Formula	Space group	System	Method	Remark	Result
Gd2HgO4	P-3m1	(10-12) surface plane, from the bulk band edges	ML-DFT-HSE06	-	ionization energy 6.36 eV
Ir4Lu5Si10	P4/mbm	-	ML-DFT-r2SCAN	-	shear modulus 67 GPa
In2SiTi6	P-3m1	-	ML-DFT-r2SCAN	-	shear modulus 53 GPa
AlP2	I4/mmm	P diffusing interstitially, path: the easiest	ML-r2SCAN on a learned potential's paths	-	migration barrier 0.51 eV
Ca2O2Se2Sn	C2/m	V_{O}	ML-DFT-HSE06	further charges may be stable	transition level above valence band (0/-1) 2.43 eV
Sc(10-10) contact to single-layer GaTe	-	-	ML-r2SCAN+rVV10	-	unrelaxed work of separation 4.79 J/m²
Ni5Ir4Ga4	I-4m2	neutral Ir vacancy, Ir-rich	ML-DFT-r2SCAN	-	formation energy 0.39 eV
Cu2GeO6Pt	C2	-	ML-r2SCAN+U	-	bulk modulus 154 GPa
In0.4375Al0.5Ga0.0625P/AlP heterojunction, pseudomorphic on GaP(001)	-	-	ML-HSE06 + SOC	this method failed a lab check	hole barrier from the first layer into the second 0.46 eV
Ga4O7Sn	Pmn2_1	Mn_{Sn}, in the growth limit that most favours this defect	ML-r2SCAN with HSE06 band edges	further charges may be stable	formation energy with Fermi level in mid gap 0.98 eV
manganese bismuth selenide	Fd-3m	-	ML-r2SCAN+rVV10	-	hole mass 1.35 m_e
Cs3Se19Ti6V	Cmc2_1	-	ML-r2SCAN+rVV10	-	shear modulus 13.0 GPa
a-Si0.9Ti0.1O1.41N0.4	-	-	ML-DFT-r2SCAN	a learned potential made the glass	predicted gap with tail states 2.22 eV
FeRh/ZrO2	-	-	ML-DFT-r2SCAN	a learned potential made the glass	unrelaxed work of separation 1.88 J/m²
ZrPoS4	P2/c	-	ML-r2SCANh	without LO-TO splitting	highest zone-center phonon 356 cm⁻¹
La4N2SeTe2	Fmmm	-	ML-r2SCAN+rVV10	without LO-TO splitting	highest zone-center phonon 537 cm⁻¹
hexagonal NdGa2(10-12) on a tetragonal SnF4(001) substrate	-	-	ML-r2SCAN+rVV10 with HSE06 band edges	this method failed a lab check; 4f levels left out	electron barrier -0.13 eV
Na3O3PS	R3c	-	ML-DFT-r2SCAN	-	predicted band gap 4.60 eV
O5Sc2Se	Aem2	H_{i}, in the growth limit that most favours this defect	ML-r2SCAN+rVV10 with HSE06 band edges	further charges may be stable	formation energy with Fermi level in mid gap 0.99 eV
Bi3La2SnZn	P-4m2	-	ML-r2SCAN+rVV10	-	predicted band gap 0.00 eV
CoMg4Sc2	I4/mmm	-	ML-DFT-r2SCAN	-	predicted band gap 0.00 eV
BaO7Si2Zn2	Cmcm	(1 3 1) surface plane, from the bulk band edges	ML-DFT-HSE06	-	ionization energy 7.88 eV
GeS2	P21/c	Sb on Ge's site	ML-DFT-HSE06	further charges may be stable	transition level above valence band (+1/0) 1.77 eV
B2S2Te	Cmcm	-	ML-r2SCAN and r2SCAN+rVV10	-	static dielectric constant 7.8